Estimates, from a fitted model

ML-estimated in-plane lattice constant [Å]:
P4_12_12 Sc4InSbO9: 8.25
P6_3/mmc Ti0.13P0.87Se2: 8.65
P-3m1 CuSb2Pd: 4.093
I4_1/amd Lu0.22Ho0.78VO4: 7.18
P6/mmm YNi3C2: 4.888
I4/m Co4V: 5.351
I-4 Fe1.95Ni1.05P: 9.04
Fm-3m SrB12: 7.15
P6/mmm LaAl3Pt2: 5.324
P4_2/mnm CuRh2O6: 4.391
cesium tetrafluoroargentate(III) (I4/mcm): 6.75
Pm-3m NH4BaF3: 6.34
P4/mbm Pr2Li2Cd: 7.23
sodium tetrachlorozincate (Fd-3m): 10.69
R3m CsSn0.32Ge0.68Br3: 8.22
R-3 LaFeH12Br6O6: 9.53
P6_3mc LaAuGa: 5.498
I4/mmm HoAu4Ge8: 6.86
Im-3 SmMn4Sb12: 8.81
P63 CsLa3SiSe7: 11.16
P4/nmm EuAg0.38Ba0.57TeF: 4.757
P4/nmm LaO0.79F0.21FeAs: 4.065
F-43m ZrCo0.21Ir0.79Sb: 6.44
P63/mmc SrAsAu: 4.470
R3c SrTeCo2O6: 6.150
Pm-3m Sr0.88La0.12FeO3: 3.961
P6_3 GaNiO7Y3: 8.24
P3m1 LiCeW3O8: 5.853
P63/mcm GdGe2Na3O7: 9.62
Fd-3m LiZr4Ni2: 11.18
Pm-3m RbMoO3: 3.846
I-42m CdMg2(BO3)2: 7.02